- melt-quenched amorphous Si₂₂.₄B₁₀.₃Al₂.₈O₆₄.₅: ML-r2SCAN+rVV10 (remark: a learned potential made the glass) E-modulus 52.5 GPa